Au in Al at 400 K was studied in ML-DFT-r2SCAN, where its intergranular segregation free energy equals -0.47 eV.

the Sc impurity in Pt at T = 900 K was studied in ML-DFT-r2SCAN, where its intergranular segregation free energy equals -0.11 eV.

the Os impurity in Mo at T = 800 K was studied in ML-DFT-r2SCAN, where its intergranular segregation free energy equals -0.87 eV.

the Sr impurity in Ni at T = 700 K was studied in ML-DFT-r2SCAN, where its intergranular segregation free energy equals -2.18 eV.

the Br impurity in Ni at T = 600 K was studied in ML-DFT-r2SCAN, where its intergranular segregation free energy equals -1.27 eV.

the C impurity in Pt at T = 500 K was studied in ML-DFT-r2SCAN, where its intergranular segregation free energy equals -0.37 eV.

Si in Ni at 650 K was studied in ML-DFT-r2SCAN, where its intergranular segregation free energy equals -0.40 eV.

F in Al at 450 K was studied in ML-DFT-r2SCAN, where its intergranular segregation free energy equals -0.78 eV.

the N impurity in Cu at T = 900 K was studied in ML-DFT-r2SCAN, where its intergranular segregation free energy equals -0.56 eV.

Within ML-DFT-r2SCAN, the Hf impurity in Cu at T = 450 K is found to have an intergranular segregation free energy of -0.87 eV.

Within ML-DFT-r2SCAN, the Bi impurity in Cu at T = 400 K is found to have an intergranular segregation free energy of -1.05 eV.

Te-doped hcp-Co at 600 K was studied in ML-DFT-r2SCAN, where its intergranular segregation free energy equals -0.77 eV.